Properties predicted by machine learning for possibly hypothetical materials

## orthorhombic AlGaN<sub>2</sub>(110) [wurtzite (10-10)] grown on rhombohedral LiTaO<sub>3</sub>(11-20)
ML-r2SCAN+rVV10 results
remark: this method failed a lab check
work of separation: 2.52 J/m²

## P31c Ge3N4(10-10) on Fd-3m Si(111)
ML-r2SCAN+rVV10 results
remark: this method failed a lab check
work of separation: 2.82 J/m²

## hexagonal WC(10-11) grown on tetragonal HgI<sub>2</sub>(001)
ML-r2SCAN+rVV10 results
remark: this method failed a lab check
work of separation: 1.52 J/m²

## cubic GaP(110) grown on hexagonal AlN(0001)A
ML-r2SCAN+rVV10 results
remark: this method failed a lab check
work of separation: 2.00 J/m²

## tetragonal FeNi(101) grown on orthorhombic KO(010)
ML-r2SCAN+rVV10 results
remark: this method failed a lab check
work of separation: 0.93 J/m²

## Pnma Ni2Si(100) on P4/n SrBr2(001)
ML-r2SCAN+rVV10 results
remark: this method failed a lab check
work of separation: 0.85 J/m²

## rhombohedral RbTbS<sub>2</sub>(10-14) grown on α-SeO<sub>2</sub>(100)
ML-r2SCAN+rVV10 results
remark: this method failed a lab check
work of separation: 0.40 J/m²

## cubic LaPd<sub>3</sub>(111) grown on rhombohedral GaF<sub>3</sub>(0001)
ML-r2SCAN+rVV10 results
remark: this method failed a lab check
work of separation: 1.86 J/m²